Estimates for ideal, clean interfaces

Calculations on the cubic ZrRu(111)/A15 W(111) interface with estimated r²SCAN+rVV10 yield a work of separation of 5.37 J/m².
With estimated r²SCAN+rVV10, we obtain for the rutile-type RuO2(100)/rhombohedral Bi(0001) interface a work of separation of 0.64 J/m².
With estimated r²SCAN+rVV10, we obtain for P4/nmm AcOCl(001) on C2/m BaBiO3(010) a work of separation of 1 J/m².
With estimated r²SCAN+rVV10, we obtain for the cubic LaPt2(111)/hexagonal Ta3AlC2(0001) interface a work of separation of 3.58 J/m².